- Fe2Zn5Cu [Pmmn], (011) surface: ML-RPBE hydrogen adsorption energy calculated with the RPBE functional -0.2 eV
- Lu2RhAl4Ga2 [I4/mmm, tetragonal], (001) face: ML-RPBE nitrogen adsorption energy calculated with the RPBE functional -0.6 eV
- KEuCo4P4 [Cmmm], (010) surface: ML-RPBE ΔE_ads(CO) at the RPBE level -0.6 eV
- YAu4Al8Si [I4/mmm, tetragonal], (112) face: an ML model of the study of adsorption in HSE06+D4 (starting from r²SCAN+rVV10's structures) ΔE_ads of S (HSE06-D4) -1.9 eV
- V2O5 [C2/c, monoclinic], (010) face: an ML model of the study of adsorption in HSE06 (starting from r²SCAN's structures) DFT-HSE06 adsorption energy of atomic oxygen 3.6 eV
- PrAgN4O8 [Pbca], (001) surface: ML-RPBE sulfur adsorption energy calculated with the RPBE functional 1.0 eV
- Ti3SiB4 [P-6m2, hexagonal], (11-22) face: ML-r²SCAN *NH3 adsorption energy ΔE from r2SCAN -1.4 eV
- ThPt5Si3 [Pna21], (130) surface: an ML model of the study of adsorption in HSE06 (starting from r²SCAN's structures) ΔE_ads(CO) at the HSE06 level -1.3 eV
- silicocarnotite-type Ca3Y2Si3O12, (110) face: an ML model of the study of adsorption in HSE06+D4 (starting from r²SCAN's structures) ΔE_ads of H (HSE06-D4) 0.2 eV
- HgTe2 [Pbca, orthorhombic], (100) face: ML-r²SCAN *CO adsorption energy ΔE from r2SCAN -0.1 eV
- MgZnGaSiPd8 [Pnma], (110) surface: ML-RPBE ΔE_ads(CO) at the RPBE level -1.2 eV
- Be2Ag2Te3 [C2/m], (101) surface: an ML model of the study of adsorption in HSE06 (starting from r²SCAN's structures) ΔE_ads(CO) at the HSE06 level -0.6 eV